ML-r²SCAN predicts that the V₃Tl/amorphous Al₂O₃ interface (remark: a learned potential made the glass) has an unrelaxed work of adhesion of 0.85 J m⁻².
ML-HSE06 gives antimony at the carbon position in monoclinic C₅H₄ (Pm) (remark: further charges may be stable) a donor level (+/0) above E_v of 1.42 eV.
ML-r²SCAN gives SrVF7 (P21/m) (remark: without LO-TO splitting) a top zone-centre optical mode of 713 1/cm.
ML-r2SCAN+rVV10 with HSE06 band edges gives a SrHg(111) (Pm3̄m)/ZnGa₂O₄(100) (Fd3̄m) stack, coincidence cell 4 (remark: this method failed a lab check) an n-SBH of 0.47 eV.
ML-r2SCAN, quasi-harmonic to first order gives monoclinic Hf₂ReN₂ (C2/m) a mean linear thermal expansion coefficient at 300 K from r2SCAN of 5.6 ppm/°C.
ML-r2SCAN+rVV10 gives orthorhombic Mg₄TeSe₂S (Pmm2) (temperature: 300) a lattice contribution to the thermal conductivity at 300 K (directional average, single isotope per element, r2SCAN + BTE) of 10.6 W/(m·K).
ML-r²SCAN gives the crystalline V₃YN₄/amorphous HfO₂ interface, with 7 interfacial O atoms per nm² (remark: a learned potential made the glass) an unrelaxed work of adhesion of 3.85 J m⁻².
an ML model of the study of a defect (r2SCAN+rVV10, against HSE06's band edges) gives interstitial H in AlSi2C2N (Cmc21) (remark: further charges may be stable) an E_f(defect) at E_F = (E_V + E_C)/2 for the most favorable chemical potentials of 2.31 eV.
ML-r²SCAN predicts that Th3P2Te (P63/mmc) has a formation energy per atom of -1.60 eV/atom.
ML-r2SCAN+rVV10 gives monoclinic Ge₁₁H₁₄O₄ (P2₁) an effective mass (holes) of 1.90 m₀.
ML-r²SCAN predicts that trigonal Sr₉Pr₄Al₃Tl₂Ga₆ (P3m1) has a plasma frequency ω_p of 1.40 eV.
ML-r2SCAN with hybrid band edges gives an amorphous Y₀.₉Si₀.₁O₁.₅₅/1L-MoTe₂ stack (remark: a learned potential made the glass; this method failed a lab check) a ΔE_c (Y₀.₉Si₀.₁O₁.₅₅ relative to MoTe₂) of 2.89 eV.
ML-r²SCAN gives a (001)-oriented surface of monoclinic Li₃SnP₇ (P2₁/m) (from the bulk band edges) an ionization energy of 4.31 eV.
ML-r²SCAN predicts that cubic Sc₆Fe₂O (Fm3̄m) has an incompressibility of 80 GPa.
ML-r2SCAN+rVV10 with HSE06 band edges predicts that an arsenic vacancy defect in monoclinic lithium monoarsenide (P2₁/c) (remark: further charges may be stable) has an acceptor level (0/-) above E_v of 0.71 eV.
ML-r2SCAN+rVV10 with HSE06 band edges predicts that monolayer SnS on Mo(111) (remark: this method failed a lab check) has an n-SBH of 0.75 eV.
ML-r²SCAN gives orthorhombic Ti₅Zn (Cmmm) a G of 48.5 GPa.
ML-r2SCAN+rVV10 predicts that an InP(110) (F4̄3m)/FeSe₂(101) (Pnnm) stack (remark: this method failed a lab check) has an ideal work of separation (W_sep) of 0.80 J m⁻².
ML-r²SCAN predicts that orthorhombic TiCu₆Zn₅ (Cmmm) has a formation energy per atom of -0.09 eV/atom.
ML-r2SCAN+rVV10 gives the (001) surface of C2H5NaN3O3AsS2 (P-1) (from the bulk band edges) an ionization energy of 6.33 eV.
ML-r2SCAN+rVV10 predicts that monoclinic MnRh₃Sb₄ (C2/m) has an estimated bandgap energy of 0.00 eV.
ML-r²SCAN gives the Mo–C antisite pair in monoclinic CMo₂S₄ (C2/m) (charge: 0) a site-exchange energy for two neighboring atoms of 4.41 eV.
ML-HSE06 gives trigonal Ba₂TiTa₂WO₁₂ (P3) a total (electronic + ionic) dielectric constant of 17.1.
ML-r2SCAN0 gives triclinic Cs₄Tc₂O₉ (P1) a total (electronic + ionic) dielectric constant of 6.29.